Calculated results with some random noise added

With approximate DFT-HSE06, we obtain for Ti on Hf's site next to interstitial F in monoclinic HfO2 (P21/c) (remark: the host may rearrange around Ti_Hf–F_i(0); Ti_Hf–F_i can rearrange into a lower defect; the host may rearrange around F_i(0); F_i can rearrange into a lower defect) a pair binding energy (positive = bound) for (Ti(Hf)–Fᵢ)⁰ from Ti(Hf)⁰ + Fᵢ⁰ of 0.18 eV.